Task: estimate the ML-r2SCAN with HSE06 band edges result for a PtCoO2/Si (111) stack, with segregated H (remark: this method failed a lab check).
Answer: electron barrier 0.25 eV

Task: estimate the ML-r2SCAN with HSE06 band edges result for a Cu2Sb/In2AsP (001) stack (remark: this method failed a lab check).
Answer: electron barrier -0.03 eV

Task: estimate the ML-r2SCAN with HSE06 band edges result for a Cu2As/AlN (10-10) stack (remark: this method failed a lab check).
Answer: electron barrier 2.88 eV

Q: What does ML-r2SCAN with HSE06 band edges give for a MoIr/4H-SiC (0001) stack (remark: this method failed a lab check)?
A: The electron barrier is 1.58 eV.

Q: What does ML-r2SCAN with HSE06 band edges give for an AuGa2/SiGe (100) stack (remark: this method failed a lab check)?
A: The electron barrier is 0.83 eV.

Task: estimate the ML-r2SCAN with HSE06 band edges result for a LuSi/GaN (0001) stack (remark: this method failed a lab check).
Answer: electron barrier 0.62 eV

Q: What does ML-r2SCAN with HSE06 band edges give for RhO2 on Ge(111) (remark: this method failed a lab check)?
A: The electron barrier is 0.49 eV.

Q: What does ML-r2SCAN with HSE06 band edges give for PtGa2 on ZnO(0001) (remark: this method failed a lab check)?
A: The electron barrier is -0.07 eV.

Task: estimate the ML-r2SCAN with HSE06 band edges result for a PdGa/Ge (110) stack (remark: this method failed a lab check).
Answer: electron barrier 0.61 eV

Task: estimate the ML-r2SCAN with HSE06 band edges result for a Ni3B/InGaAs2 (110) stack (remark: this method failed a lab check).
Answer: electron barrier -0.09 eV

Q: What does ML-r2SCAN with HSE06 band edges give for MgIn on AlGaAs2(001) (remark: this method failed a lab check)?
A: The electron barrier is 0.81 eV.

Q: What does ML-r2SCAN with HSE06 band edges give for a SrGe/CdTe (110) stack (remark: this method failed a lab check)?
A: The electron barrier is -0.22 eV.

Q: What does ML-r2SCAN with HSE06 band edges give for a CaGe/AlGaSb2 (001) stack (remark: this method failed a lab check)?
A: The electron barrier is 0.19 eV.

Q: What does ML-r2SCAN with HSE06 band edges give for a RhTe/Ge (100) stack (remark: this method failed a lab check)?
A: The electron barrier is 0.65 eV.

Q: What does ML-r2SCAN with HSE06 band edges give for YCu5 on c-BN(110) (remark: this method failed a lab check)?
A: The electron barrier is 2.56 eV.

Q: What does ML-r2SCAN with HSE06 band edges give for a ScRu/AlSb (001) stack (remark: this method failed a lab check)?
A: The electron barrier is 0.85 eV.

Task: estimate the ML-r2SCAN with HSE06 band edges result for a LaCu2/Si (100) stack, with segregated Ag (remark: this method failed a lab check).
Answer: electron barrier 0.25 eV

Q: What does ML-r2SCAN with HSE06 band edges give for an YSb/Ge (100) stack (remark: this method failed a lab check)?
A: The electron barrier is 0.35 eV.

Q: What does ML-r2SCAN with HSE06 band edges give for a Pt2Sn3/c-BN (001) stack (remark: this method failed a lab check)?
A: The electron barrier is 3.27 eV.

Q: What does ML-r2SCAN with HSE06 band edges give for MoB on c-BN(110) (remark: this method failed a lab check)?
A: The electron barrier is 3.06 eV.

Task: estimate the ML-r2SCAN with HSE06 band edges result for a PdCu/BP (110) stack (remark: this method failed a lab check).
Answer: electron barrier 1.28 eV

Task: estimate the ML-r2SCAN with HSE06 band edges result for a Pd2Si/α-Ga2O3 (0001) stack (remark: this method failed a lab check).
Answer: electron barrier 1.17 eV

Q: What does ML-r2SCAN with HSE06 band edges give for a PdBi2/Si (100) stack (remark: this method failed a lab check)?
A: The electron barrier is 0.62 eV.

Q: What does ML-r2SCAN with HSE06 band edges give for a Ta2Si/β-Ga2O3 (100) stack (remark: this method failed a lab check)?
A: The electron barrier is 0.28 eV.

Task: estimate the ML-r2SCAN with HSE06 band edges result for a NbZn3/AlGaAs2 (001) stack (remark: this method failed a lab check).
Answer: electron barrier 0.90 eV

Task: estimate the ML-r2SCAN with HSE06 band edges result for a ScCu/BeTe (001) stack (remark: this method failed a lab check).
Answer: electron barrier 1.22 eV

Q: What does ML-r2SCAN with HSE06 band edges give for a ScNi/SiGe (100) stack (remark: this method failed a lab check)?
A: The electron barrier is 0.33 eV.

Q: What does ML-r2SCAN with HSE06 band edges give for a LaSe/β-Ga2O3 (010) stack (remark: this method failed a lab check)?
A: The electron barrier is 0.22 eV.

Q: What does ML-r2SCAN with HSE06 band edges give for a Pt3Zn/Si (111) stack (remark: this method failed a lab check)?
A: The electron barrier is 0.72 eV.

Q: What does ML-r2SCAN with HSE06 band edges give for VB on AlAs(110) (remark: this method failed a lab check)?
A: The electron barrier is 0.75 eV.

Task: estimate the ML-r2SCAN with HSE06 band edges result for TiIr3 on Si(110) (remark: this method failed a lab check).
Answer: electron barrier 0.60 eV

Q: What does ML-r2SCAN with HSE06 band edges give for a WGe2/AlGaN2 (000-1) stack (remark: this method failed a lab check)?
A: The electron barrier is 1.53 eV.